an α-Al(111)/cubic GaAs(100) stack was studied in ML-r2SCAN+rVV10 with HSE06 band edges (remark: this method failed a lab check), where its Schottky barrier height for holes equals 0.4 eV.
Within ML-r2SCAN+rVV10 with HSE06 band edges, I4/mmm Mn2Au(001) on Fm-3m MnS(100) (remark: this method failed a lab check) is found to have a Schottky barrier height for holes of 1.7 eV.
a TaN(11-20) (P-6m2)/cubic FeS2(100) stack was studied in ML-r2SCAN+rVV10 with HSE06 band edges (remark: this method failed a lab check), where its Schottky barrier height for holes equals 1.8 eV.
Within ML-r2SCAN+rVV10 with HSE06 band edges, a hexagonal MgB2(10-11)/cubic KMnF3(111) stack (remark: this method failed a lab check) is found to have a Schottky barrier height for holes of 2.8 eV.